Machine-learning estimates, not calculations

crystal  symmetry  case  theory  remark  result
m-zirconium(IV) oxide  -  Fe–Ti defect pair (Fe_i–Ti_Zr)  ML-estimated HSE06 hybrid DFT  shallow levels aren't counted  (+/0) charge transition level above the VBM 3.3 eV
β-gallium sesquioxide  -  Na–Ge defect pair (NaGa–GeGa)  ML-predicted HSE06 hybrid DFT  shallow levels aren't counted  (0/−) charge transition level above the VBM 1.03 eV
θ-Al2O3  C2/m  vacancy of O next to interstitial Cu  ML-estimated HSE06 hybrid DFT  shallow levels aren't counted  (4+/3+) charge transition level above the VBM 1.11 eV
aluminium nitride (AlN)  -  W–Ti defect pair (WAl–TiAl)  ML-predicted HSE06 hybrid DFT  shallow levels aren't counted  (0/−) charge transition level above the VBM 4.68 eV
3C-carborundum  -  vacancy–P defect pair (VSi–PSi)  surrogate HSE06 hybrid DFT  shallow levels aren't counted  (+/0) charge transition level above the VBM 0.73 eV
ordered Hf0.5Zr0.5O2  Pc, #7  Ge–Ge defect pair (GeZr–GeHf), alloy in an ordered configuration  ML-HSE06 hybrid DFT  shallow levels aren't counted  (+/0) charge transition level above the VBM 0.75 eV